Approximate values: calculated results with some random noise added.

For F-43m InP(110) on P42/mnm TiO2(110), approximate r²SCAN+rVV10 with HSE06 band edges gives the conduction offset (film less substrate) as about -0.39 eV.
Using approximate r²SCAN+rVV10 with HSE06 band edges, we find that the conduction offset (film less substrate) for orthorhombic GaO₂H(100) on tetragonal SnO₂(110) is 2.5 eV.
Approximate r²SCAN+rVV10 with HSE06 band edges | hexagonal TlInS₂(0001) on orthorhombic Sr₂PdO₃(101) | conduction offset (film less substrate) | 0.0 eV
What does approximate r²SCAN+rVV10 with HSE06 band edges give for the conduction offset (film less substrate) of tetragonal KN₃(100) on monoclinic V₂O₅(001)? 4.63 eV.
The approximate r²SCAN+rVV10 with HSE06 band edges result for the conduction offset (film less substrate) of rhombohedral IrF₃(0001) on cubic BAs(110) is 0.67 eV.
The approximate r²SCAN+rVV10 with HSE06 band edges data give the conduction offset (film less substrate) for orthorhombic LaBO₃(101) on tetragonal Ba₄As₂O(001) as 1.99 eV.
